Predictions of a model fitted to DFT

Within ML-r2SCAN, Y-doped Ir at 700 K is found to have an intergranular segregation free energy of -1.46 eV.

The (103) surface plane of CoMnSi2 [P4/mmm, no. 123] was studied in ML-r2SCAN, where its E_vac − E_F equals 4.77 eV.

Within ML-r2SCAN+rVV10 with HSE06 band edges, a cubic Laves phase YRh2 (110)/polar orthorhombic ZrO2 (110) Schottky contact (remark: this method failed a lab check) is found to have a barrier height Φ_Bn of 1.57 eV.

Within ML-r2SCAN, the In_Pd + Pd_In antisite pair in In3Pd [P4_2/mnm, no. 136] (charge: 0) is found to have a total energy change on exchanging the positions of two nearby atoms of 1.43 eV.